Learned estimates of DFT results for known or invented materials (not first-principles results)

At the ML-DFT (r2SCAN) level, amorphous SiO<sub>2</sub>/HfO<sub>2</sub> with a mixed-oxide dipole layer (75% Tc, 25% Y) (remark: a learned potential made the glass; this method failed a lab check; the HfO2 is largely crystalline) shows a threshold voltage shift of -0.247 V.
According to ML-DFT (r2SCAN), a (110) slab of tetragonal Tc<sub>2</sub>SiAs<sub>2</sub> (I-42d) has a surface energy per unit area of 1.56 J m-2.
According to ML-r²SCAN+rVV10, monoclinic TiSeCl<sub>3</sub> (P2/c) has a m<sub>h</sub>* of 3.14 m₀.
According to ML-hybrid DFT (HSE06), a Ta atom occupying an Y lattice site in cubic yttrium nitride (YN) (Fm-3m) (remark: further charges may be stable) has a charge-state transition level (0/+1) referenced to the VBM of 1.14 eV.
At the ML-r²SCAN+rVV10 level, orthorhombic cesium barium iodide (CsBa<sub>2</sub>I<sub>5</sub>) (Immm) shows an electron band mass of 0.72 m₀.
According to ML-r²SCAN with HSE06 band edges, Li on Zn's site in ZnS (P63mc) (in the growth that favours it most) (remark: further charges may be stable) has a midgap formation energy of -0.19 eV.
At the ML model of the study of adsorption in HSE06 (starting from r²SCAN's structures) level, the (111) surface of YZr4Ir5 (P4/mmm) shows an O adsorption energy (HSE06) of -1.96 eV.
According to ML-DFT (r2SCAN), a (103) slab of tetragonal scandium aluminum germanide (ScAl<sub>2</sub>Ge) (I4/mmm) has a sulfur adsorption energy calculated with the r²SCAN functional of -2.20 eV.